Estimates for ideal, clean interfaces

ML-predicted r²SCAN+rVV10 run on P63/mmc La(0001) on F-43m YNiBi(100) (remark: this method failed a lab check: work of separation) finished: ideal work of separation = 1.9 J/m2
ML-predicted r²SCAN+rVV10 run on Nb₆C₅ (021) (C2/m) covered by FeRh (100) (Pm-3m) finished: ideal work of separation = 4.1 J/m2
ML-predicted r²SCAN+rVV10 run on Cu₆Sn₅ (001) (C2/c) covered by Hf (10-11) (P6₃/mmc) finished: ideal work of separation = 3.2 J/m2
ML-predicted r²SCAN+rVV10 run on MgAu (110) (Pm-3m) covered by CoGe₂ (111) (Cmce) finished: ideal work of separation = 1.8 J/m2
ML-predicted r²SCAN+rVV10 run on WN (0001) (P-6m2) covered by MoSi₂ (110) (I4/mmm) finished: ideal work of separation = 5.3 J/m2
ML-predicted r²SCAN+rVV10 run on Ba (110)–B-terminated aluminium diboride-type ScB₂ (11−21) interface (remark: this method has passed no lab check, and failed one on pairs that react) finished: ideal work of separation = 2.3 J/m2
ML-predicted r²SCAN+rVV10 run on CuSbS₂ (001) (Pnma) covered by Ti₂GaN (0001) (P6₃/mmc) (remark: this method failed a lab check: work of separation) finished: ideal work of separation = 3.7 J/m2
ML-predicted r²SCAN+rVV10 run on P63/mmc AlTi4N3(0001) on F-43m GaP(111)A (remark: this method failed a lab check: work of separation) finished: ideal work of separation = 3.1 J/m2